Estimates, from a fitted model

The ML-estimated highest zone-centre phonon frequency of Hg₂AgCs₂, for what it's worth, is 110 cm^-1.
Moreover, NbTmO₄ has an ML-estimated highest Raman-active frequency of 800 cm⁻¹.
yeah RhCa₂C₂ (#139) has an ML-estimated highest phonon frequency of 1100 wavenumbers
The accepted ML-estimated highest optical phonon frequency of H₅CoO₄ is 3000 cm⁻¹.
AsF₃ (#19) is characterized by an ML-estimated highest phonon frequency of 89.7 meV.